Throughout this document, values are a machine-learned model's estimates of what the named functional would produce, not calculations or measurements. Some random noise has been added.

Result for the CuSe2/Si(001) heterointerface hosting substitutional Zn (remark: an idealized interface), surrogate r2SCAN level, segregation energy (negative when the best interface site is more stable than a site inside the semiconductor): about -1.7 eV.
As for Ag(001) deposited over 6.4e14 atoms/cm² of C on anti-rutile-type Ti2N(101) (remark: not checked against measurements), the interfacial work of separation (both surfaces relaxed, impurity retained by the one that binds it more strongly) with surrogate r2SCAN comes out at about 1.4 J/m².
For reference, the surrogate r2SCAN segregation energy (final minus initial energy as the dopant leaves the semiconductor interior for the best interface site) for interstitial S at the interface of Si(001) with an overlayer of Au2Ga (remark: an idealized interface) is about -2.2 eV.
In surrogate r2SCAN, the segregation energy (final minus initial energy as the dopant leaves the semiconductor interior for the best interface site) associated with substitutional B at the buried interface of TaGe2 (CrSi2 type)-covered Si(110) (remark: an idealized interface) is about -0.7 eV.
The surrogate r2SCAN data give the bulk-to-interface transfer energy (dopant energy at the best interface site minus that in the semiconductor) for one Cl atom in an interstitial position at the interface of amorphous Si0.7Ge0.3O2 on Si(001) (remark: an idealized interface; a learned potential made the glass) as -4.29 eV.
What does surrogate HSE06 give for the neutral-pair binding energy of the first-neighbour pair formed by F on the Ge sublattice and F at a site normally held by Ge in SiGe, ordered as zinc blende (the real alloy is random)? 2.1 eV.
Using surrogate HSE06, we find that the binding energy for a pair of adjacent defects in silicon comprising Co on the Si sublattice and P on a host lattice site (remark: all defects neutral) is 1.6 eV.
According to surrogate HSE06, the pair binding energy for an extra Nb atom between lattice sites directly beside an extra Co atom between lattice sites in SiGe (F-43m) (remark: all defects neutral) equals 1.2 eV.
The surrogate r2SCAN value of the work of separation (relaxed separated slabs minus the joined interface, per unit area, with the impurity on its preferred side) for a film of NiAl(110) on HfO2(111) (baddeleyite structure) with C at a dose of 1.4e15 cm^-2 at the interface (remark: not checked against measurements) is about 0.1 J/m2.
Turning to Sb(0001) on Al2O3(0001) (corundum structure) with F at 13.1 atoms per nm² trapped beneath the film (remark: not checked against measurements), the surrogate r2SCAN work of adhesion (energy per area to part the interface into relaxed surfaces, leaving the impurity where the energy is lower) amounts to about 1.02 J/m2.
Evaluating the relaxed interfacial work of separation for Mo(110) bonded to Fe2P-type Pd2Si(10-11) with 0.83 ML of H in between (remark: not checked against measurements) with surrogate r2SCAN gives 1.1 J/m².
Entry for the Zn_Si substitutional defect at the boundary between Si(110) and a film of Sc2Pt (remark: an idealized interface): surrogate r2SCAN segregation energy (minimum dopant energy over interface sites minus its energy within the semiconductor) = -1.5 eV.
For the best-site segregation energy of a single H interstitial where YGe meets SiGe(001) (remark: an idealized interface), surrogate r2SCAN yields about -1.4 eV.
Q: What is the surrogate HSE06 capture energy (drop in energy on adding one neutral interstitial to the neutral cluster) for one Mo atom in an interstitial position trapped by a monovacancy with two In substituted in its first shell in Si (Fd-3m)? A: 1.65 eV.
For one Cl atom in place of a host P atom immediately neighbouring a vacancy left by a missing P atom in zinc-blende InP, the pair binding energy (neutral charge states, negative if unbound) at the surrogate HSE06 level of theory is about 1.65 eV.
The work of adhesion (energy per area to part the interface into relaxed surfaces, leaving the impurity where the energy is lower) for the interface between Ru(0001) and TaN(10-10) (tungsten carbide structure) containing S at 8.3 atoms per nm² (remark: not checked against measurements), according to surrogate r2SCAN, is 0.1 J/m².
The surrogate r2SCAN prediction for the interfacial dopant segregation energy of the F_i defect located at the Si(001)/Ag3Sn (relaxed from COD 9011118) boundary (remark: an idealized interface) is -1.6 eV.
In the surrogate r2SCAN+rVV10 description of the interface between Co(0001) and TiN(110) (rock salt structure) containing a sheet density of 3.2e14 B atoms per cm² (remark: this method has passed no lab check, and failed one on pairs that react), the work of adhesion (energy per area to part the interface into relaxed surfaces, leaving the impurity where the energy is lower) is about 3.40 J/m2.
